Estimated by a model fitted to DFT

According to ML-r2SCAN+rVV10, orthorhombic BaTiO$_{3}$(100) with a TiAl(101) overlayer (remark: this method failed a lab check: work of separation) has a work of separation of 2.2 J/m². At the ML-r2SCAN+rVV10 level, SrPd$_{5}$(0001) with a ScNi$_{2}$(110) overlayer shows a work of separation of 4.35 J/m². According to ML-r2SCAN+rVV10, Ca$_{3}$WO$_{6}$(10-1) with a BP(110) overlayer has a work of separation of 1.75 J/m². According to ML-r2SCAN+rVV10, Rh(111) with a Mo$_{5}$Ge$_{3}$(110) overlayer has a work of separation of 4.5 J/m². At the ML-r2SCAN+rVV10 level, Tl(10-11) with a Ti$_{3}$Al(10-10) overlayer shows a work of separation of 2.05 J/m². At the ML-r2SCAN+rVV10 level, Cu(110) with a NiS(11-20) overlayer shows a work of separation of 2.21 J/m². According to ML-r2SCAN+rVV10, R-3m RbLuO2(0001) on Pm-3m CsPbBr3(110) has a work of separation of 0.24 J/m². According to ML-r2SCAN+rVV10, Pm-3m ThRh3(110) on I-42m Cu2ZnSiTe4(110) (remark: this method failed a lab check: work of separation) has a work of separation of 2.52 J/m². According to ML-r2SCAN+rVV10, Ga$_{2}$AsP(100) [zincblende (110)] with a Nb(110) overlayer (remark: this method failed a lab check: work of separation) has a work of separation of 2.65 J/m². At the ML-r2SCAN+rVV10 level, Ba$_{2}$ZnN$_{2}$(001) with a Ni(110) overlayer (remark: this method failed a lab check: work of separation) shows a work of separation of 1.04 J/m². At the ML-r2SCAN+rVV10 level, Zn(0001) with a NiSb$_{2}$(101) overlayer shows a work of separation of 1.06 J/m². According to ML-r2SCAN+rVV10, Sb(0001) with a MnAs(10-10) overlayer has a work of separation of 0.59 J/m². At the ML-r2SCAN+rVV10 level, Pt(001) bonded to scheelite-structured CaWO$_{4}$(001) (remark: this method failed a lab check: a work of adhesion's change between two substrates) shows a work of separation of 0.76 J/m². According to ML-r2SCAN+rVV10, Pt$_{2}$Ge$_{3}$(100) with an Y$_{2}$C(10-14) overlayer has a work of separation of 2.74 J/m². At the ML-r2SCAN+rVV10 level, BeS(110) with a NbRh$_{3}$(110) overlayer (remark: this method failed a lab check: work of separation) shows a work of separation of 1.82 J/m². At the ML-r2SCAN+rVV10 level, Au(111) with a NiAl(111) overlayer shows a work of separation of 2.93 J/m². According to ML-r2SCAN+rVV10, HgIn(01-12) with a TaRu(101) overlayer has a work of separation of 2.48 J/m². According to ML-r2SCAN+rVV10, P-3m1 SrMg2N2(0001) on P63/mmc Sc2O2S(0001) has a work of separation of 1.75 J/m². At the ML-r2SCAN+rVV10 level, YPt$_{3}$(110) with a TaSe$_{3}$(001) overlayer shows a work of separation of 2.08 J/m². According to ML-r2SCAN+rVV10, Fd-3m Ti2C(111) on Fm-3m Ir(111) has a work of separation of 6.27 J/m². According to ML-r2SCAN+rVV10, Pt(111) bonded to fluorite-structured CoSi$_{2}$(111) (remark: this method has passed no lab check, and failed one on pairs that react) has a work of separation of 4.4 J/m². According to ML-r2SCAN+rVV10, I41/amd HfSiO4(100) on Pmc21 ScAlN2(010) [wurtzite (10-10)] has a work of separation of 1.41 J/m². At the ML-r2SCAN+rVV10 level, ScAl$_{3}$N$_{4}$(010) [wurtzite (11-20)] with a ZrB$_{2}$(11-20) overlayer (remark: this method failed a lab check: work of separation) shows a work of separation of 2.57 J/m². At the ML-r2SCAN+rVV10 level, Bi(01-12) with a Na(100) overlayer shows a work of separation of 0.82 J/m².